According to ML-r²SCAN+U, Cs2MoF6 (space group P-3m1) has an electron effective mass of 28 mₑ.

At the ML-r²SCAN0 level, BaSrAg2O3 (space group P-1) (remark: without LO-TO splitting) shows a maximum zone-center phonon frequency (no LO-TO splitting) of 556 cm^-1.